Machine-learning estimates, not calculations

Pnma Sr2Sn(100) on F-43m AlP(110) was studied in estimated r2SCAN+rVV10, where its interfacial work of separation equals 0.84 J/m^2. Pnma ZrPtGe(100) on I-42d MgGeP2(110) was studied in estimated r2SCAN+rVV10 (remark: this method failed a lab check: work of separation), where its interfacial work of separation equals 2.61 J/m^2. Within estimated r2SCAN+rVV10, the AlB2 (10-12) [P6/mmm]/Ag2BaGeS4 (001) [I-42m] interface (remark: this method failed a lab check: work of separation) is found to have an interfacial work of separation of 1.02 J/m^2. Within estimated r2SCAN+rVV10, Fm-3m Ir(100) on Fm-3m ThSe(100) is found to have an interfacial work of separation of 3.73 J/m^2. Within estimated r2SCAN+rVV10, the SrRuO3 (010) [Pnma]/Bi2Al4O9 (001) [Pbam] interface (remark: this method failed a lab check: work of separation) is found to have an interfacial work of separation of 1.22 J/m^2. Within estimated r2SCAN+rVV10, R-3m PdCoO2(01-15) on P42/mnm MoO2(100) is found to have an interfacial work of separation of 1.5 J/m^2. Within estimated r2SCAN+rVV10, the ZrSi2 (001) [Cmcm]/YB2 (10-11) [P6/mmm] interface is found to have an interfacial work of separation of 2.18 J/m^2. the PtSn (10-10) [P6_3/mmc]/CoSi2 (111) [Fm-3m] interface was studied in estimated r2SCAN+rVV10, where its interfacial work of separation equals 1.87 J/m^2.